Surrogate-model predictions

a film of cubic lithium antimonide (100) on cubic magnesium stannide (110) was studied in surrogate r²SCAN+rVV10, where its work of separation equals 1.09 J/m².
Within surrogate r²SCAN+rVV10, R-3m RbDyO2(10-14) on F-43m BeS(110) is found to have a work of separation of 0.87 J/m².
P-3m1 Co2AlSi2(0001) on Cmcm Hf3AlN(021) was studied in surrogate r²SCAN+rVV10, where its work of separation equals 3.81 J/m².
Within surrogate r²SCAN+rVV10, a film of C15 YNi₂(111) on silicon carbide (110) (F4̄3m) (remark: this method failed a lab check: work of separation) is found to have a work of separation of 3.71 J/m².